Formula & Symmetry & System & Method & Remark & Result \\
\hline
Cr2In3IO6 & P2_1/c, monoclinic & - & ML-r2SCAN & - & ε∞ 6.4 \\
GeN2 & Pa-3, cubic & (100) surface & ML-r2SCAN & - & IP 5.1 eV \\
Cs2HfO3 & Cmcm, orthorhombic & - & ML-G0W0 with spin-orbit coupling & - & predicted bandgap energy 6.2 eV \\
SrMn2Co2Al2Ru2 & P4mm & (001) surface & ML-r2SCAN & - & specific surface energy 0.7 J/m2 \\
magnesium molybdate & P2/c, monoclinic & - & ML-HSE06 & - & εs 15 \\
La2Np3Zn5Si6 & P6_3mc, hexagonal & - & ML-r2SCAN & - & heat of formation -0.6 eV/atom \\
Bi3VO & Cmcm, orthorhombic & (130) surface & ML-r2SCAN & - & specific surface energy 0.2 J/m2 \\
Sr3P2Se8 & P-3m1, trigonal & - & ML-r2SCAN+rVV10 & - & mh* 0.7 mₑ \\
Nb2Cu & P4/nmm, tetragonal & (001) surface & ML-r2SCAN & - & work function Φ 4.6 eV \\
hydrogen & Fd-3m, cubic & tellurium at a substitutional site & ML-HSE06 & further charges may be stable & charge-state transition level (+/0) referenced to the VBM 2.9 eV \\
HfNiAl2 & P4/mmm, tetragonal & (103) surface & ML-r2SCAN & - & specific surface energy 2.0 J/m2 \\
VFe7Ag2F28 & Cm, monoclinic & - & ML-r2SCAN, quasi-harmonic to first order & - & direction-averaged linear expansion coefficient αL(300 K) computed with the r2SCAN functional 21 ×10⁻⁶ K⁻¹ \\